A fitted model's guesses for materials that may not exist (not first-principles results):

ML-r2SCAN run on AlIn5Nb (Pm), neutral Nb vacancy, in the niobium-rich limit finished: formation enthalpy = 1.15 eV